Approximate values: calculated results with some random noise added.

System: the N-Nb pair (N_{O}–Nb_{Sn}) in rutile SnO2; functional: approximate DFT-HSE06; metastable (2+/1+) defect level below the bottom of the conduction band: 2.7 eV.
According to approximate r2SCAN+rVV10 with HSE06 band edges, the valence band discontinuity ΔEv (positive if higher in Y2O3) for cubic SnTe(110) covered by cubic Y2O3(110) equals about -3.99 eV.
Turning to the LaLu0.5Ga0.5O3/Pb0.5Ca0.5ZrO3 heterojunction on LaInO3(001) (remark: this method failed a lab check: barrier for electrons), the approximate dielectric-dependent hybrid+SOC conduction band discontinuity ΔEc (positive if higher in Ca0.5Pb0.5ZrO3) amounts to -1.1 eV.
If you need the (1+/0) defect level above the top of the valence band for the S-Sn pair (S_{O}–Sn_{Si}) in alpha-quartz SiO2, approximate DFT-HSE06 gives about 1.2 eV.
This section concerns the B-Sc pair (B_{Al}–Sc_{Al}) in w-AlN, whose pair binding energy for neutral defects (positive means attraction) in approximate DFT-HSE06 is about 0.11 eV.
What does approximate r2SCAN+rVV10 with HSE06 band edges give for the n-SBH of P4/mmm FeNi(101) on Pnma GeS(100) (remark: this method failed a lab check: a barrier's change between two metals on one substrate)? about 0.71 eV.
For a system consisting of the C-Zr pair (C_{Al}–Zr_{Al}) in alpha-Al2O3 (No. 167) (remark: C_Al–Zr_Al(-3) has rearranged away from the named sites; the host may rearrange around C_Al–Zr_Al(-3); the host may rearrange around C_Al(-3)), the approximate DFT-HSE06 pair binding energy for (C_{Al}–Zr_{Al})^3- from C_{Al}^3- + Zr_{Al}^0 (positive means attraction) is about 2.97 eV.
The approximate r2SCAN+rVV10 number for the interface separation energy of the B2 TbZn(110)/pyrochlore-type La2Zr2O7(110) interface (remark: this method failed a lab check: work of separation) is about 1.41 J m-2.
For reference, the approximate DFT-HSE06 conduction band discontinuity ΔEc (positive if higher in Al0.5Ga0.5As) for the interface of Al0.5Ga0.5As on GaAs(001) is about 0.30 eV.
Question: For Zn(0001) in contact with CaCO3(10−14) (calcite type), what is the n-SBH in approximate r2SCAN+rVV10 with HSE06 band edges? Answer: about 3.53 eV.
With the approximate DFT-HSE06 functional, the (2+/1+) defect level below the bottom of the conduction band for the Si-vacancy pair (Si_{Al}–V_{La}) in rhombohedral LaAlO3 (remark: the host may rearrange around Si_Al–v_La(+2); a lower state of Si_Al–v_La(+2) may be missing; the host may rearrange around Si_Al–v_La(+1)) works out to about 4.77 eV.
The approximate DFT-HSE06 data give the metastable (2+/1+) defect level above the top of the valence band for the In-N pair (In_{Ga}–N_{O}) in monoclinic Ga2O3 as about 0.61 eV.
For F on S's site next to a vacancy of S in 2H-MoS2 (P63/mmc) (remark: at or just beyond a band edge in HSE06), the (1-/2-) defect level above the top of the valence band at the approximate DFT-HSE06 level of theory is about 1.6 eV.
The value we adopt for the approximate DFT-r2SCAN formation energy of a vacancy of vacancy-mediated Ga diffusion on the Rh sublattice in fcc Rh (No. 225) is about 2.0 eV.
The E_seg (bulk → site) obtained with approximate HSE06+SOC for an amorphous Ti0.50Si0.50 contact on Si (sample 6) with P in place of the Si atom at site 10 in the film (adjacent to 4 Ti and 4 Si) is -0.9 eV.
Based on approximate HSE06+SOC, the valence band discontinuity ΔEv (positive if higher in In0.5625Al0.4375As0.5Sb0.5) for the In0.5625Al0.4375As0.5Sb0.5/GaSb heterojunction on GaSb(001) is estimated at about -0.44 eV.
